Crystal & Functional & Unrelaxed W$_{sep}$ [J m-2] \\
\hline
1L-MoSSe (S side down)/NiTe$_2$ interface & ML-r2SCAN+rVV10 & 0.30 \\
1L-phosphorene/Cd(10$\bar{1}$0) interface & ML-r2SCAN+rVV10 & 0.51 \\
1L-GaSe/PdBi$_2$ interface & ML-r2SCAN+rVV10 & 0.27 \\
1L-BiOBr/VTe$_2$ interface & ML-r2SCAN+rVV10 & 0.23 \\